| Crystal | Symmetry | Method | Result |
|---|---|---|---|
| trigonal Bi$_4$Sc$_2$S$_9$ | P$\bar{3}$c1 | ML-r2SCAN+rVV10 | average linear thermal expansion coefficient at 300 K 9.1 ppm/K |
| cubic Ru$_3$PdH | Pm$\bar{3}$m | ML-r2SCAN, quasi-harmonic to first order | direction-averaged linear expansion coefficient α$_L$(300 K) computed with the r2SCAN functional 8.5 ppm/K |
| tetragonal Fe$_3$Ag$_2$Br$_2$Cl$_3$ | I4mm | ML-r2SCAN, quasi-harmonic to first order | direction-averaged linear expansion coefficient α$_L$(300 K) computed with the r2SCAN functional 25.0 ppm/K |
| PbGd4S3 | R3 | ML-r2SCAN+rVV10, quasi-harmonic to first order | direction-averaged linear expansion coefficient α$_L$(300 K) computed with the r2SCAN functional 11.3 ppm/K |
| Mn2Sn3O8 | C2/m | ML-r2SCAN, quasi-harmonic to first order | direction-averaged linear expansion coefficient α$_L$(300 K) computed with the r2SCAN functional 6.3 ppm/K |
| W2Al3Ge | P1 | ML-r2SCAN, quasi-harmonic to first order | direction-averaged linear expansion coefficient α$_L$(300 K) computed with the r2SCAN functional 7.7 ppm/K |
| NiTa2O6 | P42/mnm | ML-r2SCAN+U | average linear thermal expansion coefficient at 300 K 5.5 ppm/K |
| rhombohedral ThPF | R$\bar{3}$m | ML-r2SCAN, quasi-harmonic to first order | direction-averaged linear expansion coefficient α$_L$(300 K) computed with the r2SCAN functional 9.9 ppm/K |
| rhombohedral ordered ZnSe$_{0.8}$Te$_{0.2}$ | R3m | ML-DFT-r2SCAN | average linear thermal expansion coefficient at 300 K 8.2 ppm/K |
| rhombohedral Sr$_{12}$Ge$_8$Te$_9$Se$_6$S$_5$ | R$\bar{3}$ | ML-DFT-r2SCAN | average linear thermal expansion coefficient at 300 K 14.6 ppm/K |
| Th2ZrMgN2 | Immm | ML-r2SCAN, quasi-harmonic to first order | direction-averaged linear expansion coefficient α$_L$(300 K) computed with the r2SCAN functional 7.3 ppm/K |
| monoclinic Na$_2$AgPaS$_4$ | P2/m | ML-r2SCAN+rVV10, quasi-harmonic to first order | direction-averaged linear expansion coefficient α$_L$(300 K) computed with the r2SCAN functional 21.5 ppm/K |
| triclinic C$_{11}$H$_{21}$AlO$_6$ | P$\bar{1}$ | ML-DFT-r2SCAN | average linear thermal expansion coefficient at 300 K 23.5 ppm/K |
| tetragonal TiMoB$_2$ | P4/mmm | ML-DFT-r2SCAN | average linear thermal expansion coefficient at 300 K 5.5 ppm/K |
| cubic FeZr$_2$ | Fm$\bar{3}$m | ML-r2SCAN, quasi-harmonic to first order | direction-averaged linear expansion coefficient α$_L$(300 K) computed with the r2SCAN functional 8.1 ppm/K |
| ZrNi3Fe2 | C2/m | ML-r2SCAN, quasi-harmonic to first order | direction-averaged linear expansion coefficient α$_L$(300 K) computed with the r2SCAN functional 10.3 ppm/K |